# Approximate values from a learned model for possibly hypothetical materials (not calculations)

According to ML-r2SCAN+rVV10, ZrSc3Co3As2O14 (space group P-1) has a hole mass of 12 m_e.